Surrogate-model predictions

Cmc21 HfGeTe4(010) on R-3m NaInSe2(01-12)
functional: ML-predicted r2SCAN+rVV10
work of separation: 0.2 J/m^2

HfIr3 (100) deposited on monoclinic Al2O3 (100)
functional: ML-predicted r2SCAN+rVV10
remark: this method failed a lab check: work of separation
work of separation: 1.8 J/m^2

TmIn3 (110) deposited on fcc Co (100)
functional: ML-predicted r2SCAN+rVV10
work of separation: 2.6 J/m^2

AlAsO4 (0001) deposited on MoSe2 (0001)
functional: ML-predicted r2SCAN+rVV10
work of separation: 0.4 J/m^2